# A fitted model's guesses for known or invented materials (not first-principles results)

Compound; Space group; Functional; Predicted energy band gap [eV]
triclinic La4NiSb5; P1, #1; ML-r2SCAN+rVV10; 0.00
monoclinic Te7Ga3; C2/m, #12; ML-r2SCAN; 0.34
cubic CuGe53; F-43m, #216; ML-r2SCAN; 0.00
monoclinic Sr3MnTi2O9; P2, #3; ML-r2SCAN+rVV10; 1.68